{"compound": "film of cubic Ca3SnO(110) on tetragonal CuInS2(110)", "method": "ML-r²SCAN+rVV10 with HSE06 band edges", "VBO (film relative to the substrate) [eV]": 1.31}